Machine-learning estimates for materials that may not exist:

At the ML-r²SCAN level, a (21-31) slab of CaSnO3 (calcium metastannate) (R3c) shows a specific surface energy of 1.60 J m⁻². According to ML-r2SCAN+rVV10, amorphous hafnium zirconium oxynitride (Zr/(Hf+Zr) = 0.44, N/(N+O) = 0.06) (remark: a learned potential made the glass) has a formation energy relative to the pure elements of -3.56 eV per atom. At the ML model of a learned potential level, a-La0.37Si0.31Al0.32O1.655 shows a density of 4.18 g/cc. At the ML-r2SCAN+rVV10 with HSE06 band edges level, Li on Cd's site in CdZnAs4 (F222) (remark: further charges may be stable) shows an ε(-/0) − Ev of 0.01 eV.